tetragonal SrBi2O4 in No. 135 was studied in ML-r2SCAN and r2SCAN+rVV10, where its electronic permittivity equals 4.18.

Within ML-r²SCAN, orthorhombic Cs9Sc3PaSe8S9 in No. 19 is found to have an electronic permittivity by r2SCAN of 4.09.

rhombohedral Mg3Rh2H12 in No. 160 was studied in ML-r²SCAN, where its electronic permittivity by r2SCAN equals 4.45.

Within ML-HSE, Ba2PdO3 in Immm is found to have an electronic permittivity of 4.71.

Within ML-r²SCAN, Ba2Sr2V2O9 in P-3c1 is found to have an electronic permittivity of 3.71.

BaSi(AsO4)2 in R3c was studied in ML-r²SCAN, where its electronic permittivity equals 3.02.

Within ML-HSE, orthorhombic CuMgPdO4 in No. 74 is found to have an electronic permittivity of 5.28.

Within ML-HSE, triclinic KLaCu2B2S6 in No. 1 is found to have an electronic permittivity of 4.61.

ZnTiSeO5 in Cc was studied in ML-HSE, where its electronic permittivity equals 4.12.

Within ML-r²SCAN, orthorhombic Pb7In16ZrO40 in No. 42 is found to have an electronic permittivity of 5.14.

Within ML-r²SCAN, orthorhombic Zn2SiGe2F16 in No. 38 is found to have an electronic permittivity by r2SCAN of 2.08.

trigonal BaRuTaO6 in No. 149 was studied in ML-r2SCAN and HSE06, where its electronic permittivity equals 4.41.